Rough figures, taken from calculations and perturbed at random.

With the approximate DFT-HSE06 functional, the Eb for H_i^{•} + H_i^{•} → (H_i-H_i)^{••} (positive means attraction) for a H interstitial defect next to a H interstitial defect in antiferrodistortive SrTiO3 (remark: sensitive to the host's soft mode; the perfect host can distort, which the reference lacks) works out to -0.2 eV.
Next is the ZrSe2/PtTeS vdW heterojunction, where approximate r2SCAN+rVV10 with HSE06 band edges puts the band offset CBM(ZrSe2) − CBM(PtTeS) at about 0.41 eV.
We report the approximate DFT-HSE06 energy barrier for migration within the (0 1 -1) plane for diffusion of the Si_Zr-v_Zr complex in monoclinic ZrO2 (P21/c, no. 14, q=-4) as about 3.64 eV.
For Au hopping between interstitial positions in Si (q=+1), the migration barrier for 3D diffusion expected from approximate DFT-r2SCAN is about 0.1 eV.
Based on approximate r2SCAN+rVV10 with HSE06 band edges, the band offset CBM(MoSe2) − CBM(Ga2O3) for the MoSe2(0001)/rhombohedral Ga2O3(0001) interface is estimated at about -1.26 eV.
Going by approximate r2SCAN+rVV10 with HSE06 band edges, the band offset VBM(C) − VBM(ZrSe2) for the cubic C(111)/ZrSe2(0001) interface should be about -0.7 eV.
Next is a crystalline Ru3Ni/HfO2 gate stack, with 2 interfacial O atoms per nm² (remark: a learned potential made the glass), where approximate DFT-r2SCAN puts the unrelaxed W_sep at 2.16 J/m^2.
If you need the highest transition-state energy among solute hops for Sn migration by the vacancy mechanism in TiSi2 (Fddd, C54, on Ti's site, paired with a vacancy of Ti), approximate DFT-r2SCAN gives 0.4 eV.
Entry for a C-on-Al substitution next to a C-on-Al substitution in alpha-Al2O3: approximate PBE0 Eb for C_Al^{••} + C_Al^{••} → (C_Al-C_Al)^{••••} (positive means attraction) = about 0.10 eV.
Going by approximate DFT-r2SCAN, the upper bound on the 3D migration barrier for N hopping between interstitial positions in ordered ferroelectric Hf0.5Zr0.5O2 (Pc, no. 7, q=-3) should be 1.60 eV.
Approximate DFT-r2SCAN trap level Et − Ev (+2/0) for a H interstitial defect next to a substitutional Bi atom in Si (remark: at or just beyond a band edge in HSE06): about -0.43 eV.
For a system consisting of a B-on-Mg substitution next to a B-on-Mg substitution in MgO, the approximate DFT-r2SCAN metastable trap level Et − Ev (+2/+1) is about 3.9 eV.
For reference, the approximate DFT-r2SCAN trap level Et − Ev (+1/0) for Sn on In's site next to Zn on In's site in bixbyite In2O3 (Ia-3) is -0.1 eV.
Evaluating the minimum energy found with respect to the nearest pair for charge +1 and defect–defect distance 4.57 Å for a missing O atom next to an Al-on-Zr substitution in monoclinic ZrO2 (P21/c, no. 14) with approximate DFT-r2SCAN gives 0.80 eV.
